These calculated values have been blurred a little, so none is exact

monoclinic HfO2 in P21/c, In on Hf's site next to S on O's site by approximate HSE06 (remark: In_Hf–S_O(+7) may not be converged; the host may rearrange around In_Hf(+1); S_O(+8) may not be converged; a level of In_Hf–S_O may be missing) -> Fermi-level-dependent binding energy at the host's own trapped hole's level 1.12 eV
m-ZrO2, nearest-neighbor pair of substitutional Ta on the Zr sublattice and Ga replacing a Zr atom by approximate HSE06 -> binding energy (positive if they attract) (Ga_Zr(-1) + Ta_Zr(+1) → Ga_Zr–Ta_Zr(0)) 0.15 eV
antiferrodistortive SrTiO3, vacancy of O next to interstitial H by approximate HSE06 (remark: sensitive to the host's soft mode; the perfect host can distort, which the reference lacks; the atom fills the vacancy) -> neutral-state association energy 1.59 eV
rock-salt MgO, Ti in place of one Mg atom next to a H atom at an interstitial site by approximate HSE06 -> stabilization energy of the pair in Ti_Mg(0) + H_i(+1) → Ti_Mg–H_i(+1) 1.19 eV
4H-SiC, missing carbon atom beside chlorine in place of one carbon atom by approximate HSE06 -> charge-conserving binding energy for Cl_C(+3) + v_C(0) → Cl_C–v_C(+3) 1.14 eV
germanium, Ga atom occupying a Ge site next to an In atom occupying a Ge site by approximate HSE06 -> binding energy of the 0 complex 0.12 eV
wurtzite AlN in P63mc, N monovacancy directly beside one O atom in place of a host N atom by approximate HSE06 -> complex binding energy for total charge -2 1.06 eV
wurtzite ZnO, Al on Zn's site next to a vacancy of O by approximate HSE06 -> pair binding energy (Al_Zn(+1) + v_O(+2) → Al_Zn–v_O(+3)) -1.41 eV
HfZrO4 in Pc, Al_Hf-Ga_Hf pair, an ordered alloy by approximate HSE06 (remark: the host may rearrange around Al_Hf–Ga_Hf(0)) -> fixed-charge binding energy for Al_Hf(0) + Ga_Hf(0) → Al_Hf–Ga_Hf(0) 1.45 eV
bulk 2H-WS2, carbon substituting for sulfur next to a missing tungsten atom by approximate HSE06 -> Fermi-level-dependent binding energy at the valence band's top 1.67 eV
zinc-blende AlAs, one O atom in place of a host As atom and a vacant Al site on neighbouring sites by approximate HSE06 (remark: v_Al can rearrange into a lower defect) -> binding energy (positive if they attract) (between neutral defects) 2.9 eV
litharge-type SnO, complex of Na occupying one Sn site and the Sn vacancy at nearest-neighbour separation by approximate HSE06 -> association energy for Na_Sn(-1) + v_Sn(-2) → Na_Sn–v_Sn(-3) -0.17 eV